Compound; Space group; Case; Functional; Remark; Result
Ti2Hf2C3; C2/m; vacancy-mediated carbon self-diffusion, path: the easiest; ML-r2SCAN on a learned potential's paths; -; migration barrier 4.0 eV
P63/mcm Ti5Si3(10-10) on Fm-3m SrCl2(110); -; -; ML-r2SCAN+rVV10 with HSE06 band edges; this method failed a lab check; electron barrier 1.0 eV
Ti3Sc2 (105) surface; I4/mmm; -; ML-DFT (r2SCAN); -; work function 3.9 eV
(Pr,Te)O_x-inserted amorphous SiO2/HfO2 (inserted cations: 75% Pr, 25% Te); -; -; ML-DFT (r2SCAN); "a learned potential made the glass; this method failed a lab check; the HfO2 is largely crystalline"; threshold shift -0.58 V
TiTe7Se8O32; P1; -; ML-hybrid DFT (HSE06); -; formation energy -0.9 eV/atom
Ag2SnSe2S; Cmc21; interstitial Na, in the growth that favours it most; ML-r2SCAN+rVV10 with HSE06 band edges; further charges may be stable; formation energy with Fermi level in mid gap 0.6 eV
In0.875Ga0.125As/GaAs0.125Sb0.875 heterostructure, (001) orientation, at the in-plane lattice constant of GaSb; -; -; ML-HSE06 + SOC; this method failed a lab check; electron barrier from the first layer into the second 0.7 eV
β-Al0.25Ga1.75O3/β-Al0.25In0.5Ga1.25O3 on β-Ga2O3(001); -; -; an ML model of a dielectric-dependent hybrid + SOC; this method failed a lab check; electron barrier from the first layer into the second -0.4 eV
AgMgF5 (100) surface; C2/c; -; ML-DFT (r2SCAN); -; ionization energy 9.0 eV
La(111) coating on ζ-Fe2N-structured W2C(111); -; -; ML-r2SCAN+rVV10; this method failed a lab check; work of separation 3.2 J/m²
amorphous Sb82Ta18 oxynitride with 37% N; -; -; ML-DFT (r2SCAN); a learned potential made the glass; formation energy -1.3 eV/atom
Cs3Th11Al6Ga3Te17 (101) surface; I4/mmm; -; ML-r2SCAN+rVV10; -; work function 3.5 eV
LaSeF (lanthanum fluoride selenide); P63/mmc; zirconium on the lanthanum site (Zr_La); ML-r2SCAN with HSE06 band edges; further charges may be stable; transition level above valence band (+1/0) 2.3 eV
NiOCuAg; F-43m; -; ML-DFT (r2SCAN); -; predicted band gap 0.0 eV
Cu2HfTe2Se; C2/m; N on Te's site, in the growth that favours it most; ML-r2SCAN with HSE06 band edges; further charges may be stable; formation energy with Fermi level in mid gap 1.9 eV
CuHgZnMgAlTe5 (10-1) surface; C2; -; ML-r2SCAN+rVV10; -; surface energy 0.4 J/m2